Output of a DFT surrogate for materials that may not exist (not first-principles results):

Calculations on Ba₂CaYb₃Ag₃S₉ (P3m1) with ML-r2SCAN+rVV10 yield a cohesive energy per atom of 4.55 eV/atom.